Formula & Space group & Theory & Density-of-states mass of conduction electrons [m0] \\
\hline
LaCdB5O10 & P21/c & ML-r2SCAN meta-GGA & 4 \\
KRbMoS$_{4}$ & P2$_{1}$/m & ML-r2SCAN+rVV10 & 1.9 \\
K2NaY2HfSe2S6 & C2/c & ML-r2SCAN+rVV10 & 3 \\
H$_{17}$C$_{17}$S$_{4}$N$_{3}$ & P$\bar{1}$ & ML-r2SCAN+rVV10 & 6 \\
Mg$_{3}$SnO & Pm$\bar{3}$m & ML-r2SCAN meta-GGA & 0.5 \\
Mn$_{2}$As$_{4}$O$_{13}$ & Pm & ML-r2SCAN+U & 4 \\
RbLiGa$_{2}$Br$_{8}$ & R$\bar{3}$ & ML-r2SCAN+rVV10 & 0.4 \\
TlGaTe$_{2}$Br$_{6}$ & C2 & ML-r2SCAN+rVV10 & 2.2 \\
Ba2Co2S5 & Cm & ML-r2SCAN+U & 4 \\
Tl$_{2}$FeI$_{3}$F & Cmmm & ML-r2SCAN+U+rVV10 & 3 \\
MgCaSeO4F & C2/c & ML-r2SCAN+U & 2.2 \\
Cu$_{3}$Se$_{4}$O$_{10}$Cl$_{2}$ & C2/m & ML-r2SCAN+U & 9 \\
La(SeO$_{3}$)Cl & P$\bar{1}$ & ML-r2SCAN+rVV10 & 9 \\
Tl$_{2}$CrBr$_{3}$F & Cmmm & ML-r2SCAN+U+rVV10 & 0.6 \\
Mg$_{4}$GeP$_{4}$ & P4$_{2}$/nmc & ML-r2SCAN meta-GGA & 0.4 \\
InAsSe$_{3}$S & P1 & ML-r2SCAN meta-GGA & 1.0 \\